Properties predicted by machine learning for real and hypothetical materials:

[ML-r2SCAN+rVV10 with HSE06 band edges] RbSbS2 (Pnma), Au on Rb's site (remark: further charges may be stable): transition level above valence band (0/-1) = 1.89 eV